1. CrOI (space group Pmmn, no. 59), (001) slab: ML-r²SCAN+rVV10 surface energy per unit area 0.1 J m⁻²
2. SiGe (110) covered by CaMg2: ML-r2SCAN interface energy per unit area -0.2 J m⁻²
3. 1T-TaS2 contact to 1L-ZrS2: ML-r²SCAN+rVV10 with HSE06 band edges (remark: this method failed a lab check) Ec − EF at the interface 0.4 eV
4. Ba5SrO6 (space group C2/m), O migration by the vacancy mechanism, charge: -2, path: the easiest: ML-r²SCAN on a learned potential's paths E_mig 0.9 eV
5. ZnBTlO4 (space group Imma, no. 74), Cu on the B site: an ML model of the study of a defect (r²SCAN, against HSE06's band edges, with one trapped carrier's self-interaction removed) (remark: further charges may be stable) E_form (mid-gap Fermi level, growth conditions favoring the defect) 1.8 eV
6. cubic C (100)/cubic CdS (110) interface: ML-r²SCAN+rVV10 with HSE06 band edges barrier height for holes going from C to CdS 0.6 eV
7. ZnTiO3 (space group P21/c, no. 14), (100) slab: ML-r2SCAN VBM depth below vacuum 6.7 eV
8. NiSi2 (110) contact to 1L-PtSe2: ML-r²SCAN+rVV10 unrelaxed W_sep 0.5 J m⁻²